Compound, Space group, System, Theory, Remark, Result
H2Si4C4O, #166, -, ML-r²SCAN, -, predicted VBM–CBM gap 3.42 eV
glassy S72As21Te4Sb3, -, -, ML-r2SCAN with HSE06's shift, a learned potential made the glass; this method failed a lab check, predicted optical gap E_opt from Tauc extrapolation 1.83 eV
amorphous Ni95O5 at 2.358 g/cm³, -, -, ML-r2SCAN+rVV10, a learned potential made the glass, modulus of elasticity in tension 152 GPa
"glassy In2O3–ZnO–GeO2 (23.5 mol% In2O3, 39.5 mol% ZnO, 37 mol% GeO2)", -, -, ML-r2SCAN+rVV10, a learned potential made the glass, formation energy -1.72 eV/atom
P4/mmm TaRu(101) on F-43m LuNiSb(110), -, -, ML-r2SCAN+rVV10, this method failed a lab check, W_sep 3.19 J m⁻²
LaAuAs, P63mc, "neutral Au vacancy, Au-rich", ML-r²SCAN, -, formation enthalpy 0.41 eV
Ag2PdF6, P-3m1, at 300 K, ML-r²SCAN, -, lattice thermal conductivity without isotope scattering 0.95 W/(m K)
Y2ScHf3N6, #12, -, ML-r²SCAN, -, modulus of elasticity in shear 171 GPa
Co(0001)–1L Bi2Te3 interface, -, -, ML-r2SCAN+rVV10 with HSE06 band edges, this method failed a lab check, n-type SBH -0.82 eV
Sc4CuNi2(001) surface, #139, -, ML-r²SCAN, -, ΔE_CH3* (r2SCAN) -0.12 eV
Sc3SiN2(10-11) surface, #194, -, ML-r²SCAN, -, γ_surf 1.63 J m⁻²
glassy La33Se24As22S21, -, -, ML-r2SCAN+rVV10, a learned potential made the glass, mass density (ρ) 5.53 g/cm^3
Cu(001)/CaMoO4(112) stack, -, -, ML-r2SCAN+rVV10 with HSE06 band edges, -, n-type SBH 0.63 eV
CaW2O7, #147, -, ML-r2SCAN+rVV10, -, modulus of elasticity in shear 21.8 GPa
K2ZnGeO4, Pca21, -, ML-GW (G0W0 from r2SCAN), -, predicted VBM–CBM gap 5.87 eV
Pa3Ni4Ga4C3(103) surface, #139, -, ML-r²SCAN, -, γ_surf 1.67 J m⁻²
La2AlRhO6, #14, at 300 K, ML-r²SCAN, -, lattice thermal conductivity without isotope scattering 5.1 W/(m K)
AlP(110)/NiSb interface, -, -, ML-r²SCAN, -, interfacial energy 1.05 J m⁻²
Cr(110)/YF3(010) stack, -, -, ML-r2SCAN+rVV10, this method failed a lab check, W_sep 0.65 J m⁻²
V(110)–1L ZrS2 interface, -, -, ML-r2SCAN+rVV10, -, ideal work of separation (unrelaxed) 3.41 J m⁻²
LaMn3Rh4O12, Im-3, -, ML-r2SCAN+U, without LO-TO splitting, highest Γ-point phonon frequency 632 cm^-1
Rh2IrTe6, #58, -, ML-r2SCAN+rVV10, -, E_f -0.41 eV/atom
CdS(10-10)/W2B interface, -, -, ML-r²SCAN, -, interfacial energy 1.83 J m⁻²
PrOs2Si2, I4/mmm, (001) surface, ML-r²SCAN, -, ΔE_NH3* (r2SCAN) -0.88 eV
BaGd2TeS3O7, P4/nmm, -, ML-r2SCAN+rVV10, -, predicted VBM–CBM gap 0.93 eV
Dy5Hg2Bi, I4/mcm, -, ML-r²SCAN, -, ħω_p 2.01 eV
RbPbFeO3, #11, -, ML-r²SCAN, -, me* 5.0 m₀
Pd5CuSn3, #40, -, ML-r²SCAN, -, ħω_p 4.50 eV
InAs0.0625P0.9375/Al0.625Ga0.375As0.375Sb0.625 on InP(001), -, -, ML-HSE06 + spin-orbit coupling, this method failed a lab check, Ev(InAs0.0625P0.9375) - Ev(Al0.625Ga0.375As0.375Sb0.625) -0.68 eV
K2CuVSe4, Fddd, -, ML-HSE, -, predicted VBM–CBM gap 1.81 eV
SrAg2F4(241) surface, #65, from the bulk band edges, ML-r²SCAN, -, ionization energy 5.81 eV
Gd3SeS2, P-3m1, -, ML-r²SCAN, -, intrinsic resistivity at 300 K 37.2 μΩ-cm